compound; symmetry; functional; vibrational free energy (50 K) [meV/atom]
NbNiSb; F4̄3m; ML-r2SCAN; 31.9